Estimated by a model fitted to DFT

Formula	Space group	System	Method	Remark	Result
alpha-alumina	R-3c	Li_Al-Va_Al	surrogate HSE06	-	binding energy (positive if they attract) (Li_Al(+1) + v_Al(+1) → Li_Al–v_Al(+2)) 1.08 eV
β-gallium oxide	C2/m	Ti_Ga-F_i	ML-HSE06	-	binding energy (positive if they attract) (Ti_Ga(0) + F_i(-1) → Ti_Ga–F_i(-1)) 0.32 eV
ZB gallium arsenide	-	Ta_Ga-Zn_Ga	surrogate HSE06	-	binding energy (positive if they attract) (Fermi level at mid-gap) 0.53 eV
monoclinic HfO2	P21/c	C on O's site next to Li on Hf's site	ML-predicted HSE06	-	binding energy (positive if they attract) (C_O(+3) + Li_Hf(-3) → C_O–Li_Hf(0)) 3.84 eV
monoclinic ordered Hf0.5Zr0.5O2	Pc	B_Zr-P_Hf, ordered alloy	ML-estimated HSE06	-	binding energy (positive if they attract) (B_Zr(-1) + P_Hf(-1) → B_Zr–P_Hf(-2)) 0.68 eV
C-type yttrium oxide	-	Nb_Y-S_O	surrogate HSE06	shallow levels aren't counted	transition level below conduction band (0/-1) 0.25 eV
fluorite-type nickel disilicide	-	diffusion of nickel-site lanthanum via nickel vacancies	ML-r2SCAN	-	migration barrier 3.75 eV
orthorhombic yttrium fluoride	-	interstitial cobalt (Co_i) diffusion, q = +1	estimated r2SCAN	-	migration barrier 1.23 eV
diamond-cubic germanium	Fd-3m	Bi_Ge-Li_i	ML-estimated HSE06	-	binding energy (positive if they attract) (Fermi level at the conduction band's bottom) 0.06 eV
β-silicon nitride	-	Sb_Si-Zr_Si	surrogate HSE06	-	binding energy (positive if they attract) (Sb_Si(-1) + Zr_Si(0) → Sb_Si–Zr_Si(-1)) 0.46 eV
tetragonal hafnium silicate	I4_1/amd	Al_Si-Ge_Si	estimated HSE06	-	binding energy (positive if they attract) (Al_Si(0) + Ge_Si(+1) → Al_Si–Ge_Si(+1)) 0.18 eV
ZnO	P63mc	In migration by the interstitial mechanism, wurtzite, charge +3	ML-HSE06	-	migration barrier 1.15 eV
rhombohedral yttrium oxyfluoride	-	interstitial chromium (Cr_i) diffusion, q = +1	ML-estimated r2SCAN	-	migration barrier 2.03 eV
diamond cubic Si	Fd-3m	F on Si's site next to In on Si's site	surrogate HSE06	-	binding energy (positive if they attract) (F_Si(0) + In_Si(-1) → F_Si–In_Si(-1)) 1.57 eV
tetragonal zirconia	-	interstitial ruthenium (Ru_i) diffusion, q = +2	ML-r2SCAN	-	migration barrier 2.78 eV
quartz (silica)	P3_221	As_O-Na_i	ML-HSE06	-	binding energy (positive if they attract) (Fermi level at the valence band's top) -1.25 eV
wurtzite gallium nitride	P6_3mc	Cr_i-Ga_i	ML-predicted HSE06	shallow levels aren't counted	transition level above valence band (+1/0) 3.06 eV
w-aluminum nitride	-	Mo_Al-O_N	ML-predicted HSE06	-	binding energy (positive if they attract) (Mo_Al(+1) + O_N(+1) → Mo_Al–O_N(+2)) -0.55 eV
4H-silicon carbide	-	Bi_C-N_C	estimated HSE06	-	binding energy (positive if they attract) (Fermi level at the valence band's top) -0.38 eV
hexagonal lanthanum oxide	-	interstitial silver (Ag_i) diffusion, q = +2	ML-predicted HSE06	-	migration barrier 1.04 eV
wurtzite beryllium oxide	-	diffusion of oxygen-site chlorine via oxygen vacancies, q = +3	ML-predicted r2SCAN	-	migration barrier 2.62 eV
rock salt magnesium oxide	-	interstitial bismuth (Bi_i) diffusion, q = +3	ML-estimated r2SCAN	-	migration barrier 2.31 eV
Si2N2O	Cmc21	Pt migration by the interstitial mechanism, orthorhombic, charge +1	ML-estimated r2SCAN	-	migration barrier 0.61 eV
C	Fd-3m	Ge on C's site next to a vacancy of C	ML-HSE06	-	binding energy (positive if they attract) (between neutral defects) 6.32 eV